Crystal & Method & Remark & Predicted Eg (Tauc) [eV] \\
\hline
Ga₁₄Se₄₈Te₃₈ glass & ML-r2SCAN with HSE06's shift & a learned potential made the glass; this method failed a lab check & 0.78 \\
amorphous Si78Mg19P3 oxide & ML-r2SCAN with HSE06's shift & a learned potential made the glass; this method failed a lab check & 6.75 \\
amorphous S58Ir42 oxynitride with 24% N & ML-r2SCAN with HSE06's shift & a learned potential made the glass; this method failed a lab check & 3.54 \\
B₀.₆₅Ba₀.₂Y₀.₁₅O₀.₆₅₇N₀.₄₉₅ glass & ML-r2SCAN with HSE06's shift & a learned potential made the glass; this method failed a lab check & 4.32 \\
In₆Se₄₄Te₅₀ glass & ML-r2SCAN with HSE06's shift & a learned potential made the glass; this method failed a lab check & 0.68 \\
amorphous Hf68Lu17La15 oxide & ML-r2SCAN with HSE06's shift & a learned potential made the glass; this method failed a lab check & 5.51 \\
amorphous Si46B45La9 oxynitride with 20% N & ML-r2SCAN with HSE06's shift & a learned potential made the glass; this method failed a lab check & 5.56 \\
Si₇Hf₆₂Se₃₁ glass & ML-r2SCAN with HSE06's shift & a learned potential made the glass; this method failed a lab check & 2.68 \\
64.6SiO₂-31.2SrO-4.2Al₂O₃ glass (mol%) & ML-r2SCAN with HSE06's shift & a learned potential made the glass; this method failed a lab check & 6.32 \\
48PbO-22GeO₂-18SiO₂-12ZrO₂ glass (mol%) & ML-r2SCAN with HSE06's shift & a learned potential made the glass; this method failed a lab check & 3.73 \\
60SiO₂-31GeO₂-9ZnO glass (mol%) & ML-r2SCAN with HSE06's shift & a learned potential made the glass; this method failed a lab check & 5.38 \\
Si₀.₅₁Al₀.₄₉O₀.₈₇₇N₀.₅₈₅ glass & ML-r2SCAN with HSE06's shift & a learned potential made the glass; this method failed a lab check & 5.20 \\
61.9TiO₂-27.6HfO₂-10.5Ta₂O₅ glass (mol%) & ML-r2SCAN with HSE06's shift & a learned potential made the glass; this method failed a lab check & 4.18 \\
Ge₃₄In₁₅Te₅₁ glass & ML-r2SCAN with HSE06's shift & a learned potential made the glass; this method failed a lab check & 0.39 \\
30.7B₂O₃-31.4SiO₂-27.5CaO-10.5SnO₂ glass (mol%) & ML-r2SCAN with HSE06's shift & a learned potential made the glass; this method failed a lab check & 5.46 \\
amorphous Hf62Al32W6 oxide & ML-r2SCAN with HSE06's shift & a learned potential made the glass; this method failed a lab check & 4.51 \\
Sb₃₀As₉Se₆₁ glass & ML-r2SCAN with HSE06's shift & a learned potential made the glass; this method failed a lab check & 1.38 \\
61.1HfO₂-22.9Y₂O₃-13.2Ta₂O₅-2.8La₂O₃ glass (mol%) & ML-r2SCAN with HSE06's shift & a learned potential made the glass; this method failed a lab check & 5.11 \\
amorphous Bi46Zr33Mo21 oxide & ML-r2SCAN with HSE06's shift & a learned potential made the glass; this method failed a lab check & 3.57 \\
27.8Al₂O₃-41.3TiO₂-19Nb₂O₅-11.9P₂O₅ glass (mol%) & ML-r2SCAN with HSE06's shift & a learned potential made the glass; this method failed a lab check & 4.29 \\
94.2La₂O₃-5.8ZrO₂ glass (mol%) & ML-r2SCAN with HSE06's shift & a learned potential made the glass; this method failed a lab check & 4.86 \\
85SiO₂-10SrO-5MgO glass (mol%) & ML-r2SCAN with HSE06's shift & a learned potential made the glass; this method failed a lab check & 6.88 \\
Si₀.₆₈Ca₀.₂₅Zr₀.₀₇O₀.₇₈₆N₀.₆₄₃ glass & ML-r2SCAN with HSE06's shift & a learned potential made the glass; this method failed a lab check & 4.14 \\
68.4HfO₂-27La₂O₃-4.6Ta₂O₅ glass (mol%) & ML-r2SCAN with HSE06's shift & a learned potential made the glass; this method failed a lab check & 5.30 \\
Ge₃₆S₁₄Se₅₀ glass & ML-r2SCAN with HSE06's shift & a learned potential made the glass; this method failed a lab check & 1.53 \\
Si₀.₆₁Hf₀.₃₉O₀.₃₈N₁.₀₈ glass & ML-r2SCAN with HSE06's shift & a learned potential made the glass; this method failed a lab check & 3.68 \\
amorphous Hf83Zr10Ta7 oxide & ML-r2SCAN with HSE06's shift & a learned potential made the glass; this method failed a lab check & 5.16 \\
Al₅₁Sb₁₃Se₃₆ glass & ML-r2SCAN with HSE06's shift & a learned potential made the glass; this method failed a lab check & 1.67 \\
amorphous Zr47Al39Hf14 oxide & ML-r2SCAN with HSE06's shift & a learned potential made the glass; this method failed a lab check & 5.34 \\
Sb₂₆Te₆₄S₁₀ glass & ML-r2SCAN with HSE06's shift & a learned potential made the glass; this method failed a lab check & 0.59 \\
amorphous P13B10S61Se16 & ML-r2SCAN with HSE06's shift & a learned potential made the glass; this method failed a lab check & 2.23 \\
28.2In₂O₃-37.2HfO₂-34.6TiO₂ glass (mol%) & ML-r2SCAN with HSE06's shift & a learned potential made the glass; this method failed a lab check & 3.97 \\